Estimates for ideal, clean interfaces

- PbS(100)/MgB4(001) interface: ML-estimated r²SCAN+rVV10 work of separation 1.27 J/m²
- P63/mmc Pt2B(0001) on Fm-3m Co2MnGe(111): ML-estimated r²SCAN+rVV10 work of separation 4.16 J/m²
- SrPd2(110)/SrF2(110) interface: ML-estimated r²SCAN+rVV10 (remark: this method failed a lab check: work of separation) work of separation 0.78 J/m²
- NdHg(110)/BiOCl(001) interface: ML-estimated r²SCAN+rVV10 (remark: this method failed a lab check: work of separation) work of separation 0.81 J/m²
- P4/mmm MnPd(110) on P6/mmm VB2(10-12): ML-estimated r²SCAN+rVV10 work of separation 3.66 J/m²
- SiGe(110)/AlTaO4(010) interface: ML-estimated r²SCAN+rVV10 work of separation 0.73 J/m²
- NaLuS2(10-14)/AlInP2(001) [zincblende (100)] interface: ML-estimated r²SCAN+rVV10 work of separation 0.93 J/m²
- Pm-3n Mo3Ge(110) on Pm-3m ScAl3(110): ML-estimated r²SCAN+rVV10 work of separation 4.56 J/m²
- Er(10-10)/Ta4N5(100) interface: ML-estimated r²SCAN+rVV10 work of separation 3.77 J/m²
- V2C(010)/NiSi(011) interface: ML-estimated r²SCAN+rVV10 work of separation 4.02 J/m²
- I41md NbP(103) on R-3m RbDyO2(10-14): ML-estimated r²SCAN+rVV10 (remark: this method failed a lab check: work of separation) work of separation 1.01 J/m²
- Hf2Ge(101)/Ta(100) interface: ML-estimated r²SCAN+rVV10 work of separation 3.96 J/m²